Surrogate-model predictions

P63/mmc Zr(0001) on Pm-3m ScPt(111)
functional: ML-estimated r2SCAN+rVV10
interface separation energy: 3.5 J/m^2

film of Ta$_2$Te$_3$(20$\bar{1}$) on KInTe$_2$(110)
functional: ML-estimated r2SCAN+rVV10
remark: this method failed a lab check: work of separation
interface separation energy: 0.2 J/m^2

R-3m RbSmS2(0001) on F-43m InP(110)
functional: ML-estimated r2SCAN+rVV10
interface separation energy: 0.2 J/m^2

I4/mmm TiGa3(101) on Pm-3m LaCd(100)
functional: ML-estimated r2SCAN+rVV10
interface separation energy: 2.6 J/m^2

film of hexagonal BN(0001) on Cu$_2$HgSiSe$_4$(010)
functional: ML-estimated r2SCAN+rVV10
interface separation energy: 0.3 J/m^2

Tl(0001) on top of CaSnO$_3$(001)
functional: ML-estimated r2SCAN+rVV10
remark: this method failed a lab check: a work of adhesion's change between two substrates
work of interfacial separation per unit area: 0.8 J/m^2

Re(0001) on Si3N4(10−10) (β-silicon nitride structure)
functional: ML-estimated r2SCAN+rVV10
remark: this method failed its lab check
work of interfacial separation per unit area: 2.7 J/m^2

film of BaSnO$_3$(110) on SnF$_4$(001)
functional: ML-estimated r2SCAN+rVV10
interface separation energy: 0.6 J/m^2

film of Ba$_5$Nb$_4$O$_{15}$(0001) on InGaO$_3$(0001)
functional: ML-estimated r2SCAN+rVV10
interface separation energy: 0.6 J/m^2

film of MnAl(001) on MoB(001)
functional: ML-estimated r2SCAN+rVV10
interface separation energy: 4.6 J/m^2

Ta(110) on top of RuB$_2$(110)
functional: ML-estimated r2SCAN+rVV10
remark: this method has passed no lab check, and failed one on pairs that react
work of interfacial separation per unit area: 5.4 J/m^2

Fm-3m MnS(100) on Fd-3m Lu2Ti2O7(100)
functional: ML-estimated r2SCAN+rVV10
interface separation energy: 1 J/m^2

Pd(111) on SiO2(110) (rutile structure)
functional: ML-estimated r2SCAN+rVV10
remark: this method failed a lab check: a work of adhesion's change between two substrates
work of interfacial separation per unit area: 0.9 J/m^2

film of RuGa$_2$(001) on GaAs(111)B
functional: ML-estimated r2SCAN+rVV10
interface separation energy: 1.7 J/m^2

film of Sr$_3$BiN(110) on CdCN$_2$(01$\bar{1}$2)
functional: ML-estimated r2SCAN+rVV10
interface separation energy: 0.8 J/m^2

film of TiIr$_3$(110) on NdAlO$_3$(10$\bar{1}$4)
functional: ML-estimated r2SCAN+rVV10
remark: this method failed a lab check: work of separation
interface separation energy: 2.2 J/m^2

film of ZrSi$_2$(010) on Cr$_2$O$_3$(01$\bar{1}$2)
functional: ML-estimated r2SCAN+rVV10
remark: this method failed a lab check: work of separation
interface separation energy: 2.8 J/m^2

R-3m Bi(0001) on P4/mmm NbIr(100)
functional: ML-estimated r2SCAN+rVV10
interface separation energy: 2.4 J/m^2

film of ZrW$_2$(110) on YbIn(110)
functional: ML-estimated r2SCAN+rVV10
interface separation energy: 3.3 J/m^2

Fm-3m LiF(100) on I4/mmm Ba2SnO4(001)
functional: ML-estimated r2SCAN+rVV10
interface separation energy: 0.5 J/m^2

Fm-3m LuS(100) on Fd-3m LaNi2(111)
functional: ML-estimated r2SCAN+rVV10
interface separation energy: 1.3 J/m^2

film of TaN(11$\bar{2}$0) [P$\bar{6}$2m] on Sn$_2$S$_3$(001)
functional: ML-estimated r2SCAN+rVV10
remark: this method failed a lab check: work of separation
interface separation energy: 0.4 J/m^2

film of WN(0001) on hexagonal MoTe$_2$(0001)
functional: ML-estimated r2SCAN+rVV10
remark: this method failed a lab check: work of separation
interface separation energy: 1.7 J/m^2

film of Ge$_2$ON$_2$(110) on Y$_2$MoO$_6$(010)
functional: ML-estimated r2SCAN+rVV10
interface separation energy: 1.9 J/m^2